# Properties predicted by machine learning for known or invented materials (not simulated directly)

| Formula | Space group | Theory | Remark | Eg^dir − Eg (DD-r2SCANH) [eV] |
|---|---|---|---|---|
| SrSe | Fm-3m | ML-DD-r2SCANH with spin-orbit coupling | - | 0.675 |
| Hf2SeS5 | Pm | ML-DD-r2SCANH with spin-orbit coupling | - | 0.096 |
| MgIn10Ga2Te11SeO6 | Cm | ML-DD-r2SCANH with spin-orbit coupling | - | 0.056 |
| LiZn2GaS4 | I-42m | ML-DD-r2SCANH with spin-orbit coupling | - | 0.000 |
| Nd2Mg2Si7O19 | P6_3/mcm | ML-DD-r2SCANH | 4f levels left out | 0.022 |
| Ba4Al2Ge2O11 | C2 | ML-DD-r2SCANH | - | 0.017 |
| AlO | Pbca | ML-DD-r2SCANH with spin-orbit coupling | - | 0.056 |
| LaBe2B2O6F | Pmn2_1 | ML-DD-r2SCANH with spin-orbit coupling | - | 0.052 |
| Mg5TeSe3O | P3m1 | ML-DD-r2SCANH with spin-orbit coupling | - | 0.154 |
| Si2Se3 | C2 | ML-DD-r2SCANH with spin-orbit coupling | - | 0.171 |
| Cs12Ga2Ge2Te3S5 | P3 | ML-DD-r2SCANH with spin-orbit coupling | - | 0.055 |
| Ba7Ge21Te2S29 | P3_221 | ML-DD-r2SCANH with spin-orbit coupling | - | 0.034 |
| KCdInSe3 | Cc | ML-DD-r2SCANH with spin-orbit coupling | - | 0.000 |
| KVO3 | Cc | ML-DD-r2SCANH | - | 0.060 |
| SbTeP2SeN | P-3 | ML-DD-r2SCANH | - | 0.178 |
| ScAl2Tl2F15 | Pmn2_1 | ML-DD-r2SCANH with spin-orbit coupling | - | 0.007 |